Surrogate-model predictions for real and hypothetical materials (not first-principles results):

When Cd2Zn5Cl12 (Cm) is calculated with ML-hybrid DFT (HSE06), the estimated band gap is 3.65 eV. We ran ML-hybrid DFT (HSE06) on NdTa6Cu7P5 (P2_1/m) (remark: 4f levels left out) and found that its estimated band gap is 0.00 eV. When Ca3BiAs (Pmmn) is calculated with ML-hybrid DFT (HSE06), the estimated band gap is 1.15 eV. We ran ML-hybrid DFT (HSE06) on Y4Pt3Ag (Pm) and found that its estimated band gap is 0.00 eV. We ran ML-hybrid DFT (HSE06) on Li2Mg3CoAs2O19 (P1) and found that its estimated band gap is 2.61 eV. We ran ML-hybrid DFT (HSE06) on KCaMnCl5 (C2/c) and found that its estimated band gap is 5.83 eV. We ran ML-hybrid DFT (HSE06) on La3PdIn5O14 (P321) and found that its estimated band gap is 3.43 eV. We ran ML-hybrid DFT (HSE06) on Li5La5Si4N12 (P-4b2) and found that its estimated band gap is 3.14 eV. We ran ML-hybrid DFT (HSE06) on CsTl3(SeO3)2 (P-3) and found that its estimated band gap is 3.78 eV. When HgBeS2 (Pmn2_1) is calculated with ML-hybrid DFT (HSE06), the estimated band gap is 2.00 eV. When ordered CdTe0.25S0.75 (P-43m) is calculated with ML-DD-r2SCANH with spin-orbit coupling, the estimated band gap is 1.83 eV. When CsMg2InSe4 (I-42m) is calculated with ML-G0W0 with spin-orbit coupling, the estimated band gap is 3.76 eV. When MgMn6P4 (P-6m2) is calculated with ML-hybrid DFT (HSE06), the estimated band gap is 0.00 eV. We ran ML-hybrid DFT (HSE06) on Sc2PdSi3C3Bi (R3) and found that its estimated band gap is 0.00 eV. We ran ML-GW (G0W0 from r2SCAN) on BaCr2CdF9 (P6_3/mmc) and found that its estimated band gap is 5.43 eV. When Li12Cu5MgAl15Se7O25 (P1) is calculated with ML-hybrid DFT (HSE06), the estimated band gap is 3.24 eV. We ran ML-hybrid DFT (HSE06) on CrCuSn3As2S11 (P-1) and found that its estimated band gap is 1.02 eV. We ran ML-hybrid DFT (HSE06) on NbMo2O4S2 (R3m) and found that its estimated band gap is 0.37 eV. When Bi4YO8 (P-1) is calculated with ML-hybrid DFT (HSE06), the estimated band gap is 0.94 eV. When K2CaSn2Se4 (C2/m) is calculated with ML-hybrid DFT (HSE06), the estimated band gap is 1.16 eV. We ran ML-hybrid DFT (HSE06) on CsNiSbF6 (P3) and found that its estimated band gap is 5.46 eV. We ran ML-hybrid DFT (HSE06) on Na2AgBi3Se6 (P2_1/c) and found that its estimated band gap is 1.25 eV. We ran ML-hybrid DFT (HSE06) on Li2Ti2Mn2GaTe8 (P1) and found that its estimated band gap is 0.59 eV. We ran ML-hybrid DFT (HSE06) on CuAuGaAlTe4 (C2/c) and found that its estimated band gap is 1.12 eV. When SnSc4O7 (Cc) is calculated with ML-hybrid DFT (HSE06), the estimated band gap is 3.09 eV. We ran ML-hybrid DFT (HSE06) on LaTmS3 (Pnma) (remark: 4f levels left out) and found that its estimated band gap is 2.13 eV. We ran ML-hybrid DFT (HSE06) on Zr16H10ClBr3O2Be (P21/m) and found that its estimated band gap is 0.00 eV. When V5Sn10Se5S9O6 (Cm) is calculated with ML-hybrid DFT (HSE06), the estimated band gap is 0.36 eV. We ran ML-hybrid DFT (HSE06) on LaGdMg4Nb2N8 (P-1) and found that its estimated band gap is 3.02 eV. We ran ML-hybrid DFT (HSE06) on Ba4MnMo3O12 (Im-3m) and found that its estimated band gap is 0.65 eV. When thallium(III) fluoride (Pmma) is calculated with ML-hybrid DFT (HSE06), the estimated band gap is 3.11 eV. When Fr2CsCo3Sb3S9 (Cm) is calculated with ML-hybrid DFT (HSE06), the estimated band gap is 2.22 eV.